1. orthorhombic HfRb₂O₃(311) slab [Cmcm, #63]: ML-DFT (r2SCAN) surface energy per unit area 0.60 J/m2